Estimated by a model fitted to DFT

At the surrogate HSE06 hybrid DFT level, a complex of an indium dopant on a zirconium site and a tin dopant on a silicon site in zircon-type ZrSiO$_{4}$ (remark: shallow levels aren't counted) shows a charge-state transition level (1−/3−) referenced to the VBM of 6.04 eV.

According to estimated HSE06 hybrid DFT, interstitial F next to interstitial Mn in 4H-SiC (P63mc) has a pair binding energy (isolated defects minus complex) for p-type limit, E$_{F}$ = E$_{v}$ of 0.16 eV.

According to ML-r2SCAN meta-GGA, diffusion of interstitial iron in diamond-cubic C (charge state +1) has a migration barrier of 1.29 eV.

According to estimated r2SCAN meta-GGA, diffusion of interstitial silicon in θ-Al$_{2}$O$_{3}$ (charge state +2) has a migration barrier of 0.99 eV.

According to ML-HSE06 hybrid DFT, a complex of a germanium dopant on a zirconium site and a strontium dopant on a hafnium site in HfZrO$_{4}$ (Pc) (atomically ordered alloy) (remark: shallow levels aren't counted) has a charge-state transition level (2−/4−) referenced to the VBM of 4.56 eV.

At the surrogate HSE06 hybrid DFT level, a complex of a nitrogen interstitial and a vanadium interstitial in Si (remark: shallow levels aren't counted) shows a charge-state transition level (1+/0) under the CBM of 0.44 eV.

At the surrogate r2SCAN meta-GGA level, Be migration by the vacancy mechanism in GaP (F-43m) (zinc-blende, on Ga's site, paired with a vacancy of Ga, charge -4) shows a migration barrier of 2.05 eV.

According to ML-estimated HSE06 hybrid DFT, a complex of a beryllium dopant on a zinc site and a gallium-on-indium antisite defect in InGaZnO$_{4}$ (P2/m) (atomically ordered alloy) has a pair binding energy (isolated defects minus complex) for neutral defects of -0.02 eV.

At the ML-predicted HSE06 hybrid DFT level, Al on Si's site next to Ni on Ge's site in zinc-blende SiGe (F-43m) (an ordered alloy) shows a pair binding energy (isolated defects minus complex) for $\mathrm{Al_{Si}}$′ + $\mathrm{Ni_{Ge}}^{×}$ ⇌ ($\mathrm{Al_{Si}}$-$\mathrm{Ni_{Ge}}$)′ of 0.35 eV.

According to ML-HSE06 hybrid DFT, P on Hf's site next to interstitial O in monoclinic HfO2 (P21/c) has a pair binding energy (isolated defects minus complex) for neutral defects of 2.27 eV.

At the ML-HSE06 hybrid DFT level, B on Si's site next to Hf on Si's site in alpha-quartz SiO2 (P3221) shows a pair binding energy (isolated defects minus complex) for neutral defects of 0.52 eV.

According to ML-predicted HSE06 hybrid DFT, a complex of an indium dopant on a tungsten site and a chlorine interstitial in 2H-WSe$_{2}$ has a pair binding energy (isolated defects minus complex) for $\mathrm{In_{W}}$′′ + $\mathrm{Cl_{i}}^{•}$ ⇌ ($\mathrm{In_{W}}$-$\mathrm{Cl_{i}}$)′ of 1.18 eV.

At the ML-predicted HSE06 hybrid DFT level, a complex of a niobium dopant on a titanium site and a manganese interstitial in rutile TiO$_{2}$ (P4$_{2}$/mnm) shows a pair binding energy (isolated defects minus complex) for neutral defects of 0.2 eV.

At the ML-HSE06 hybrid DFT level, a complex of a titanium dopant on a gallium site and a fluorine interstitial in GaN shows a pair binding energy (isolated defects minus complex) for $\mathrm{Ti_{Ga}}^{•}$ + $\mathrm{F_{i}}^{•}$ ⇌ ($\mathrm{Ti_{Ga}}$-$\mathrm{F_{i}}$)$^{••}$ of -0.01 eV.

At the ML-r2SCAN meta-GGA level, diffusion of interstitial tungsten in tetragonal ZrO$_{2}$ (charge state +4) shows a migration barrier of 2.31 eV.

According to surrogate HSE06 hybrid DFT, a complex of an aluminum dopant on a gallium site and a niobium dopant on a gallium site in GaAs (remark: shallow levels aren't counted) has a charge-state transition level (1+/0) referenced to the VBM of 0.7 eV.

At the ML-HSE06 hybrid DFT level, Na on Sn's site next to S on O's site in α-SnO (P4/nmm) shows a pair binding energy (isolated defects minus complex) for E$_{F}$ = E$_{v}$ + E$_{g}$/2 of 0.03 eV.

At the ML-estimated HSE06 hybrid DFT level, a complex of a calcium dopant on a gallium site and a selenium dopant on an oxygen site in β-Ga$_{2}$O$_{3}$ shows a pair binding energy (isolated defects minus complex) for $\mathrm{Ca_{Ga}}$′ + $\mathrm{Se_{O}}^{••}$ ⇌ ($\mathrm{Ca_{Ga}}$-$\mathrm{Se_{O}}$)$^{•}$ of 1.02 eV.

According to ML-predicted HSE06 hybrid DFT, a complex of a tin dopant on a gallium site and a vanadium interstitial in GaSb has a pair binding energy (isolated defects minus complex) for $\mathrm{Sn_{Ga}}^{•}$ + $\mathrm{vanadium_{i}}^{×}$ + e⁻ ⇌ ($\mathrm{Sn_{Ga}}$-$\mathrm{vanadium_{i}}$)$^{×}$ of 0.18 eV.

At the ML-estimated HSE06 hybrid DFT level, C on O's site next to interstitial Mn in rutile SnO2 (P42/mnm) (remark: shallow levels aren't counted) shows a charge-state transition level (2+/1+) referenced to the VBM of 1.88 eV.

At the surrogate r2SCAN meta-GGA level, diffusion of interstitial rhenium in bulk 2H-MoS$_{2}$ (charge state 0) shows a migration barrier of 1.35 eV.

At the surrogate HSE06 hybrid DFT level, Be on Al's site next to Re on Al's site in rhombohedral LaAlO3 (R-3c) (remark: shallow levels aren't counted) shows a charge-state transition level (0/1−) referenced to the VBM of 4.28 eV.

At the ML-estimated r2SCAN meta-GGA level, $\mathrm{V_{Cu}}$-mediated $\mathrm{Zn_{Cu}}$ diffusion in Cu shows a migration barrier of 0.82 eV.

According to ML-estimated HSE06 hybrid DFT, a complex of a barium dopant on a zinc site and an iodine dopant on an oxygen site in ZnO has a pair binding energy (isolated defects minus complex) for E$_{F}$ = E$_{v}$ + E$_{g}$/2 of 0.14 eV.